## Ca4(SH)(OH)7 (P3m1, #156)
ML-r2SCAN+rVV10 results
average electron effective mass: 0.6 m_0

## Te0.69Pb0.31Ox glass
ML-DFT (r2SCAN) results
remark: a learned potential made the glass
static relative permittivity εr: 22

## Au(111) [Fm-3m] on top of Cu2ZnSiTe4(110) [I-42m]
ML-r2SCAN+rVV10 results
remark: this method failed a lab check
interface separation energy: 1.1 J m⁻²

## La0.49Ga0.48Ti0.03Ox glass
ML-DFT (r2SCAN) results
remark: a learned potential made the glass
predicted Eg including tail states: 3.7 eV

## KMgF3(110) [Pm-3m]/MoSe2(0001) [P6_3/mmc], coincidence cell 2
ML-r2SCAN+rVV10 with HSE06 band edges results
valence band offset of KMgF3 with respect to MoSe2: -5.2 eV

## (110)-oriented Ag3VSe2S2 surface (Cmm2, #35), from the bulk band edges
ML-r2SCAN+rVV10 results
ionization potential (IP): 4.5 eV

## GeS(100) [Pnma]/CuGaS2(101) [I-42d]
ML-r2SCAN+rVV10 with HSE06 band edges results
valence band offset of GeS with respect to CuGaS2: 0.3 eV

## Nd0.6Sn0.4O1.7/4H-SiC insulator-semiconductor interface
ML-r2SCAN with hybrid band edges results
remark: a learned potential made the glass; this method failed a lab check; 4f levels left out
conduction band offset of Nd0.6Sn0.4O1.7 with respect to 4H-SiC: -0.8 eV

## Fr5Rb4Tl15F24 (C2/m, #12)
ML-DFT (r2SCAN) results
hole effective mass: 3.2 m_0

## CaMg2Al3Sn3H3 (P3m1, #156)
ML-hybrid DFT (HSE06) results
predicted energy band gap: 0.7 eV

## MnVTaO6 (P-31c, #163)
ML-r2SCAN+U results
bulk elastic modulus: 140 GPa

## Zn9GeS10 (Pm, #6)
ML-r2SCAN+rVV10 results
remark: without LO-TO splitting
highest Γ-point phonon frequency: 350 cm-1